Q: What does ML-r2SCAN+rVV10 give for a Pb(100) contact to single-layer ZrNCl?
A: The unrelaxed work of separation is 0.28 J/m².

Task: estimate the ML-r2SCAN+rVV10 result for a Mg(0001) contact to single-layer α-In2Se3 (tetrahedral In down).
Answer: unrelaxed work of separation 1.00 J/m²

Task: estimate the ML-r2SCAN+rVV10 result for an As(0001) contact to single-layer GaS.
Answer: unrelaxed work of separation 0.22 J/m²

Task: estimate the ML-r2SCAN+rVV10 result for monolayer Sb2Te3 on IrO2(110).
Answer: unrelaxed work of separation 1.44 J/m²

Task: estimate the ML-r2SCAN+rVV10 result for a 1T-TaSe2 contact to single-layer ZrSe2.
Answer: unrelaxed work of separation 0.27 J/m²

Q: What does ML-r2SCAN+rVV10 give for an IrO2(110) contact to single-layer MoSi2N4?
A: The unrelaxed work of separation is 0.51 J/m².

Task: estimate the ML-r2SCAN+rVV10 result for an Au(100) contact to single-layer PbI2.
Answer: unrelaxed work of separation 0.44 J/m²

Q: What does ML-r2SCAN+rVV10 give for monolayer GaTe on Pb(111)?
A: The unrelaxed work of separation is 0.33 J/m².

Task: estimate the ML-r2SCAN+rVV10 result for an Au(100) contact to single-layer GeS.
Answer: unrelaxed work of separation 0.98 J/m²

Q: What does ML-r2SCAN+rVV10 give for monolayer PdSe2 on Ta2Se?
A: The unrelaxed work of separation is 0.37 J/m².

Task: estimate the ML-r2SCAN+rVV10 result for a Sb(01-12) contact to single-layer MoSi2N4.
Answer: unrelaxed work of separation 0.31 J/m²

Q: What does ML-r2SCAN+rVV10 give for a TaN(100) contact to single-layer Sb2Te3?
A: The unrelaxed work of separation is 1.86 J/m².

Task: estimate the ML-r2SCAN+rVV10 result for a Td-MoTe2 contact to single-layer SnSe2.
Answer: unrelaxed work of separation 0.26 J/m²

Q: What does ML-r2SCAN+rVV10 give for monolayer Bi2Se3 on Nb(100)?
A: The unrelaxed work of separation is 5.60 J/m².

Task: estimate the ML-r2SCAN+rVV10 result for an Al(111) contact to single-layer PtS2.
Answer: unrelaxed work of separation 0.77 J/m²

Q: What does ML-r2SCAN+rVV10 give for a PtTe contact to single-layer MoSSe (S side down)?
A: The unrelaxed work of separation is 0.34 J/m².

Q: What does ML-r2SCAN+rVV10 give for a Pd(100) contact to single-layer Sb2Te3?
A: The unrelaxed work of separation is 2.36 J/m².

Q: What does ML-r2SCAN+rVV10 give for monolayer InSe on W(110)?
A: The unrelaxed work of separation is 4.24 J/m².

Task: estimate the ML-r2SCAN+rVV10 result for an AuIn2(111) contact to single-layer HfSe2.
Answer: unrelaxed work of separation 0.48 J/m²

Task: estimate the ML-r2SCAN+rVV10 result for a Td-WTe2 contact to single-layer WSi2N4.
Answer: unrelaxed work of separation 0.27 J/m²

Task: estimate the ML-r2SCAN+rVV10 result for a TaC(100) contact to single-layer PtSe2.
Answer: unrelaxed work of separation 1.10 J/m²

Task: estimate the ML-r2SCAN+rVV10 result for a Pt(110) contact to single-layer TiS3.
Answer: unrelaxed work of separation 2.06 J/m²

Task: estimate the ML-r2SCAN+rVV10 result for monolayer arsenene on Os(10-10).
Answer: unrelaxed work of separation 3.22 J/m²

Q: What does ML-r2SCAN+rVV10 give for monolayer GeS on TiN(110)?
A: The unrelaxed work of separation is 3.38 J/m².

Task: estimate the ML-r2SCAN+rVV10 result for a NiSi2(111) contact to single-layer arsenene.
Answer: unrelaxed work of separation 0.73 J/m²

Task: estimate the ML-r2SCAN+rVV10 result for a Hf(0001) contact to single-layer h-BN.
Answer: unrelaxed work of separation 1.55 J/m²

Task: estimate the ML-r2SCAN+rVV10 result for a ZrTe2 contact to single-layer BiOBr.
Answer: unrelaxed work of separation 0.21 J/m²

Q: What does ML-r2SCAN+rVV10 give for a TiS2 contact to single-layer BiOCl?
A: The unrelaxed work of separation is 0.22 J/m².

Q: What does ML-r2SCAN+rVV10 give for a VSe2 contact to single-layer BiOBr?
A: The unrelaxed work of separation is 0.24 J/m².

Q: What does ML-r2SCAN+rVV10 give for an Al(100) contact to single-layer MoSSe (Se side down)?
A: The unrelaxed work of separation is 0.41 J/m².

Q: What does ML-r2SCAN+rVV10 give for a TiSe2 contact to single-layer ZrS2?
A: The unrelaxed work of separation is 0.26 J/m².

Q: What does ML-r2SCAN+rVV10 give for an Os(10-10) contact to single-layer phosphorene?
A: The unrelaxed work of separation is 5.03 J/m².